This document contains no calculations or measurements, only machine-learned estimates of what each named method would give. Some random noise has been added.

For a system consisting of a defect pair of substitutional W and the Zr interstitial in Si-I, the ML-estimated HSE06 binding energy (positive if they attract) (between neutral defects) is about 2.4 eV.
The ML-estimated r2SCAN functional places the bulk-to-interface segregation energy for Cd on Si(110) with a single hafnium interstitial at the interface (remark: an idealized interface) at -2.16 eV.
What does ML-estimated r2SCAN give for the work of separation (relaxed, with the impurity staying on whichever surface gives the lower energy) of the TiN(001)/La-terminated La2SiO5(010) interface after the addition of titanium impurities at 3.2e14 cm⁻² (remark: not checked against measurements)? 1.6 J m-2.
Q: What is the ML-estimated r2SCAN work of separation for Sb2O3(100) coated with Cu(001), with 10.5 chlorine atoms per square nanometre at the boundary (remark: not checked against measurements)? A: 0.2 J m-2.
The entry for the vacancy-dopant cluster NGe2V in silicon-I (remark: all defects neutral) records the ML-estimated HSE06 cumulative binding energy as about 3.17 eV.
The table lists the ML-estimated r²SCAN+rVV10 work of separation after relaxation for a layer of Sn(100) on a substrate of Mo2N(101) with phosphorus at an areal density of 7.9 nm^-2 sandwiched between them (remark: this method has passed no lab check, and failed one on pairs that react) as 0.7 J m-2.
Here the total cluster binding energy for the vacancy-dopant cluster S3AsV in diamond-cubic Ge (Fd-3m) (remark: all defects neutral) is given by ML-estimated HSE06 as 8.1 eV.
The binding energy (positive if they attract) (between neutral defects) for a F dopant on a P site next to a vanadium interstitial defect in zinc-blende GaP (No. 216), according to ML-estimated HSE06, is 1.8 eV.
In ML-estimated HSE06, the association energy (neutral defects, isolated defects minus complex) associated with C on Ge's site next to Pd on Ge's site in zinc-blende SiGe (F-43m, an ordered alloy) is 0.32 eV.
The ML-estimated HSE06 result for the binding energy (positive if they attract) (between neutral defects) of the Pt$_{\mathrm{Si}}$-Sc$_{\mathrm{i}}$ associate in elemental silicon-I is 1.7 eV.
When indium at a site normally held by Si at the plane of contact between Al and Si(001) (remark: an idealized interface) is treated with ML-estimated r2SCAN, the interfacial segregation energy (energy at the preferred interface site, taking the semiconductor interior as zero) is -1.0 eV.
Going by ML-estimated r2SCAN, the relaxed interfacial work of separation for NiAl(110)/Y-terminated YB2(11-21) with an amount of sulfur equivalent to 0.12 ML between film and substrate (remark: not checked against measurements) should be about 0.98 J m-2.
